Within ML-r2SCAN with HSE06 band edges, the point defect In$_{Ni}$ in cubic In2 Ni2 O7 in Fd$\bar{3}$m, No. 227 (remark: further charges may be stable) is found to have a (0/-) charge transition level above the VBM of 0.75 eV.

The (103) facet of tetragonal Li1 Nd1 O4 Ti1 in P4/nmm, No. 129 was studied in ML-r²SCAN, where its surface formation energy equals 1.10 J m⁻².

Within ML-r²SCAN, monoclinic As1 Ca3 In4 P7 in P2$_1$, No. 4 is found to have an isotropic average of the lattice thermal conductivity tensor at room temperature without isotopic disorder (phonon Boltzmann equation, r2SCAN meta-GGA) of 2.16 W m⁻¹ K⁻¹.

Within ML-r2SCAN+rVV10, a hexagonal CdS(10$\bar{1}$0)/cubic ZrO$_2$(111) stack (remark: this method failed a lab check) is found to have an ideal work of separation (W$_{sep}$) of 0.54 J m⁻².

Ti on Si's site in SiS2 in P21/c was studied in ML-r2SCAN+rVV10 with HSE06 band edges (remark: further charges may be stable), where its (0/-) charge transition level above the VBM equals 2.94 eV.

the BaHf$_{0.75}$Ti$_{0.25}$O$_3$/LaAl$_{0.5}$Y$_{0.5}$O$_3$ heterojunction grown on LaSc$_{0.25}$In$_{0.75}$O$_3$(001) was studied in an ML model of a dielectric-dependent hybrid with spin–orbit coupling (remark: this method failed a lab check), where its conduction-band edge of LaAl$_{0.5}$Y$_{0.5}$O$_3$ above that of BaHf$_{0.75}$Ti$_{0.25}$O$_3$ equals 2.25 eV.

Within ML-r2SCAN+U, Hg3TiS2F6 in P-3m1 is found to have an effective mass (holes) of 3.4 m0.

Within ML-r2SCAN with HSE06's shift, amorphous Si62P34K4 oxide (remark: a learned potential made the glass; this method failed a lab check) is found to have an estimated optical band gap E$_g$ from the Tauc plot of 7.64 eV.

Within ML-r2SCAN+rVV10 with HSE06 band edges, monolayer Bi2Se3 on Nb2CS2 (remark: this method failed a lab check) is found to have a Schottky barrier to the conduction band of 0.17 eV.

Within ML-r²SCAN, the (111) surface of Li2SiF6 in Fm-3m (from the bulk band edges) is found to have an ionisation energy of 9.48 eV.

Nb$_{13.4}$Hf$_{13.1}$La$_{3.2}$Sc$_{2.2}$O$_{68}$ glass was studied in ML-r2SCAN+rVV10 (remark: a learned potential made the glass), where its energy of formation from the elements equals -3.36 eV atom⁻¹.

Within ML-r2SCAN+rVV10, amorphous Ni65W35 oxynitride with 26% N (remark: a learned potential made the glass) is found to have a Young's modulus of 84 GPa.

cubic Hg7 Mg1 Te8 in F$\bar{4}$3m, No. 216 was studied in ML-HSE06, where its estimated bandgap equals 0.36 eV.

Within ML-r2SCAN+rVV10, the (110) facet of orthorhombic Cd1 O2 Zn1 in Pna2$_1$, No. 33 is found to have a surface formation energy of 1.18 J m⁻².

A dilute Y solute in Pt in Fm-3m was studied in ML-r²SCAN, where its ΔH$_{sol}$ (elemental solute reference) equals -3.85 eV.

Within ML-r2SCAN+rVV10 with HSE06 band edges, P63/mmc PtSb(10-10) on C2/c SnNb2O6(100) (remark: this method failed a lab check) is found to have a Schottky barrier to the conduction band of 1.13 eV.

monoclinic F1 Mo1 O4 Sb1 in C2/m, No. 12 was studied in ML-HSE06, where its optical dielectric constant equals 3.42.

rhombohedral Bi1 Li2 O6 Ta1 in R3, No. 146 was studied in ML-r2SCAN+rVV10, averaged at 300 K, where its average effective mass of holes equals 3.5 m0.

Within ML-r²SCAN, the (100) surface of Sc6AgSnSbAu2S6 in P1 is found to have a surface formation energy of 0.58 J m⁻².

the Au(111)/Al-terminated Ti$_2$AlC(0001) (211 MAX structure) interface was studied in ML-r2SCAN+rVV10 (remark: this method failed a lab check), where its separation work equals 2.97 J m⁻².

Ga on Ge's site in BaGeSi3O9 in P-6c2 was studied in ML-HSE06 (remark: further charges may be stable), where its (0/-) charge transition level above the VBM equals 0.83 eV.

Within ML-r²SCAN, the Ga–Au antisite pair in fluorite-type AuGa$_2$ (charge: 0) is found to have a close anti-site pair energy of 1.00 eV.

Within ML-HSE06, aluminum-germanium-arsenic-selenium-sulfur glass (6 at.% Al, 4 at.% Ge, 14 at.% As, 47 at.% Se and 29 at.% S) (remark: a learned potential made the glass) is found to have an estimated bandgap energy with band tails omitted of 2.31 eV.

The (100) facet of tetragonal Ag1 Au1 Sc2 in P4/mmm, No. 123 was studied in ML-RPBE, where its DFT-RPBE adsorption energy E$_{ads}$ of O equals -2.86 eV.